# ML estimates for real and hypothetical materials (not calculations)

Within ML-r²SCAN+rVV10, amorphous Ni67Ba24Al9 oxynitride with 33% N (remark: a learned potential made the glass) is found to have a formation energy of -1.42 eV/atom.

La₂SnCl₂ [P3̄m1, #164] was studied in ML-r²SCAN+rVV10, where its hole mass equals 1.35 m_e.

Within ML-r²SCAN on a learned potential's paths, migration of the nickel interstitial in Ni₆PdO₈ [Fm3̄m, #225] (ion charge: 2, path: the easiest) is found to have a migration barrier of 1.79 eV.

Within ML-r²SCAN, Ag as a dilute alloying solute in titanium [P6₃/mmc, #194] is found to have a heat of solution from its element of 0.43 eV.